| Formula | Symmetry | Theory | Remark | Highest zone-center phonon frequency [cm-1] |
|---|---|---|---|---|
| triclinic SmCoO<sub>3</sub> | P-1, No. 2 | ML-r2SCAN+U | without LO-TO splitting | 655 |
| vacancy-ordered double perovskite Cs<sub>2</sub>PtI<sub>6</sub> | - | ML-r2SCAN+rVV10 | without LO-TO splitting | 173 |
| triclinic C<sub>6</sub>H<sub>10</sub>N<sub>18</sub>O<sub>2</sub> | P-1, No. 2 | ML-r2SCAN+rVV10 | without LO-TO splitting | 3358 |
| monoclinic RbHgCdAlS<sub>4</sub> | Pc, No. 7 | ML-r2SCAN | without LO-TO splitting | 456 |
| monoclinic ZnBe<sub>2</sub>S<sub>3</sub> | Cc, No. 9 | ML-r2SCAN | without LO-TO splitting | 586 |
| monoclinic NaTl<sub>5</sub>Cl<sub>6</sub> | C2/m, No. 12 | ML-r2SCAN+rVV10 | without LO-TO splitting | 189 |
| Bi2La4O9 | Pbam | ML-r2SCAN | without LO-TO splitting | 667 |
| orthorhombic TlCuZrSe<sub>3</sub> | Cmcm, No. 63 | ML-r2SCAN | without LO-TO splitting | 227 |
| Cd2AlNbO6 | P21/c | ML-r2SCANh | without LO-TO splitting | 823 |
| monoclinic Pd<sub>2</sub>V<sub>2</sub>O<sub>7</sub> | C2/c, No. 15 | ML-r2SCAN | without LO-TO splitting | 936 |
| Li4ReO5 | I4/m | ML-r2SCAN | without LO-TO splitting | 788 |
| tetragonal BeTiN<sub>2</sub> | I-42d, No. 122 | ML-r2SCAN | without LO-TO splitting | 825 |
| orthorhombic Cs<sub>2</sub>Pd<sub>3</sub>(P<sub>2</sub>O<sub>7</sub>)<sub>2</sub> | Cmc2<sub>1</sub>, No. 36 | ML-r2SCAN | without LO-TO splitting | 1248 |
| triclinic KAsO<sub>3</sub> | P-1, No. 2 | ML-r2SCAN | without LO-TO splitting | 952 |
| monoclinic Ag<sub>2</sub>CuV<sub>2</sub>O<sub>7</sub> | C2/c, No. 15 | ML-r2SCAN | without LO-TO splitting | 915 |
| monoclinic YTiCr<sub>2</sub>BiO<sub>11</sub> | Cc, No. 9 | ML-r2SCAN+rVV10 | without LO-TO splitting | 989 |